1. SrAs₂ [Pnma]: ML-r²SCAN ε″ (interband, 0.5 eV) 7.7
2. CaNiBi [F4̄3m]: ML-r²SCAN+rVV10 ε″ (interband, 0.5 eV) 11.2
3. Sc5RhIn4 [P4/mmm]: ML-r²SCAN ε″ (interband, 0.5 eV) 48
4. Mg₄Pt₅Mo [P4/mmm]: ML-r²SCAN ε″ (interband, 0.5 eV) 76
5. Ta₂TiCr [Immm]: ML-r²SCAN ε″ (interband, 0.5 eV) 71
6. Te₃Cu₂P₃ [Cmcm]: ML-r²SCAN ε″ (interband, 0.5 eV) 25.1
7. Mg₈Pd₂Al [Cm]: ML-r²SCAN ε″ (interband, 0.5 eV) 109
8. SnYZn [P21/c]: ML-r²SCAN ε″ (interband, 0.5 eV) 28.2
9. NbPtZn2 [F-43m]: ML-r²SCAN ε″ (interband, 0.5 eV) 4.45
10. Ba₂Ag₂Au₁₅ [R3̄m]: ML-r²SCAN ε″ (interband, 0.5 eV) 98
11. Sr₂ScReO₆ [Fm3̄m]: ML-r²SCAN ε″ (interband, 0.5 eV) 0.56
12. W₂₃Rh₄₈Ge [Pm]: ML-r²SCAN ε″ (interband, 0.5 eV) 86
13. NaCaC4N8 [P-43m]: ML-r²SCAN ε″ (interband, 0.5 eV) 5.8
14. VFe₃Os₃W [Imma]: ML-r²SCAN ε″ (interband, 0.5 eV) 82
15. La₇Mg₂₈Al₁₃Tl₁₄Ni₃ [P4₂/mnm]: ML-r²SCAN ε″ (interband, 0.5 eV) 82
16. Cu₂Si [Immm]: ML-r²SCAN ε″ (interband, 0.5 eV) 57
17. Sc₄GaC₂Bi [P6̄m2]: ML-r²SCAN ε″ (interband, 0.5 eV) 16.8
18. Pr₃YNi₄ [Pmm2]: ML-r²SCAN ε″ (interband, 0.5 eV) 59
19. LaBiY₆ [R3̄]: ML-r²SCAN ε″ (interband, 0.5 eV) 60
20. BaPdRuSn₂ [P2₁/m]: ML-r²SCAN+rVV10 ε″ (interband, 0.5 eV) 62
21. Zn3Cr13Mo3H [C222]: ML-r²SCAN ε″ (interband, 0.5 eV) 43.8
22. Sr2Pd4InAu3 [P-4m2]: ML-r²SCAN ε″ (interband, 0.5 eV) 66
23. TaNi₅Zn₂ [I4/mmm]: ML-r²SCAN ε″ (interband, 0.5 eV) 26.1
24. Ca5Hf5Al8Zn12 [Imm2]: ML-r²SCAN ε″ (interband, 0.5 eV) 66
25. Sr₂CuAs₂ [C2/m]: ML-r²SCAN+rVV10 ε″ (interband, 0.5 eV) 0.78
26. Pd4Cu3Ag [Pmm2]: ML-r²SCAN ε″ (interband, 0.5 eV) 38.1
27. AcZr₄Zn₅Ag₂Au₇ [Imm2]: ML-r²SCAN ε″ (interband, 0.5 eV) 76
28. YScAl₃P₃ [I4₁/amd]: ML-r²SCAN ε″ (interband, 0.5 eV) 31.0
29. Ca₂Zn₉Pd₆Au₄ [C2/m]: ML-r²SCAN ε″ (interband, 0.5 eV) 115
30. SrMgIn₂ [R3̄m]: ML-r²SCAN ε″ (interband, 0.5 eV) 47
31. Ca₂DyP₃ [Fmmm]: ML-r²SCAN ε″ (interband, 0.5 eV) 5.0
32. Fe₁₁Sn₅ [Pm3̄m]: ML-r²SCAN ε″ (interband, 0.5 eV) 58